Sr3Si5N (R3), at T = 300 K
functional: ML-r2SCAN
percentage share of four-phonon interactions in the scattering of heat-conducting phonons: 6.1